Calculated results with some random noise added

formula & space group & case & method & remark & result \\
\hline
beta-SiC & - & P substituting for Si next to a V_C vacancy & approximate HSE06 & - & transition level above valence band (+2/+1) 1.08 eV \\
cubic Y2O3 & - & substitutional Ge on the Y sublattice paired with Ge on the Y site & approximate HSE06 & - & location of ε(0/-2) above the valence band edge 3.79 eV \\
zinc-blende GaAs & F-43m & Se on the As sublattice and Sn occupying one Ga site side by side & approximate HSE06 & - & energy of the +2/0 transition above the valence band top 1.17 eV \\
Cu2O & Pn-3m & Na on Cu's site next to Zn on Cu's site & approximate HSE06 & - & 0/-1 charge-state transition energy above the VBM 2.26 eV \\
monoclinic HfO2 & - & Ti_Hf-V_Hf pair & approximate HSE06 & Ti_Hf–v_Hf(-4) may not be converged; some electrons of Ti_Hf–v_Hf(-5) may be the host's own; Ti_Hf–v_Hf(-5) may not be converged; Ti_Hf–v_Hf can rearrange into a lower defect & -4/-5 charge-state transition energy above the VBM 5.11 eV \\
wurtzite GaN & - & Li on Ga's site next to P on N's site & approximate HSE06 & Li_Ga–P_N can rearrange into a lower defect & (-1/-2) level measured from the valence band maximum 1.98 eV \\
zinc-blende InP & - & Si_In-V_P pair & approximate HSE06 & - & location of ε(+2/+1) above the valence band edge 0.61 eV \\
HfSiO4 & I41/amd & O vacancy beside Al in place of one Si atom & approximate HSE06 & - & (+2/+1) level measured from the valence band maximum 0.64 eV \\
rock-salt MgO & - & Sc on the Mg site beside B on the Mg site & approximate HSE06 & - & thermodynamic charge transition level (0/-1) from the valence band 5.97 eV \\
monoclinic ZrO2 & - & Nb on Zr's site next to interstitial O & approximate HSE06 & Nb_Zr–O_i(+1) is lower with its parts further apart & location of ε(+2/+1) above the valence band edge 0.98 eV \\
hexagonal La2O3 & - & complex of a F_O substitution and the lanthanum vacancy & approximate HSE06 & the host may rearrange around F_O–v_La(0); F_O–v_La can rearrange into a lower defect & E(0/-2) − E_VBM 1.39 eV \\
α-quartz SiO2 & - & Sn substituting for Si beside Al in place of one Si atom & approximate HSE06 & - & thermodynamic charge transition level (+1/0) from the valence band -0.3 eV \\